Rough figures, taken from calculations and perturbed at random

{"formula": "InGaZnO4", "sg": "P2/m, No. 10", "case": "N–Al complex (N_O–Al_Ga), ordered alloy structure", "xc": "approximate HSE06", "remark": "Al_Ga–N_O(+5) may not be converged; Al_Ga–N_O(+4) has rearranged away from the named sites; Al_Ga–N_O(+4) may not be converged", "transition level above valence band (+5/+4) [eV]": 0.5}
{"formula": "low quartz (SiO2)", "case": "H–P complex (H_i–P_Si)", "xc": "approximate HSE06", "remark": "P_Si–H_i(+2) is lower with its parts further apart", "transition level above valence band (+2/0) [eV]": 3.16}